Properties predicted by machine learning for known or invented materials (not calculations)

formula	symmetry	functional	bare plasma frequency ωpl [eV]
NbPtAl2	P63mc	ML-DFT-r2SCAN	3.47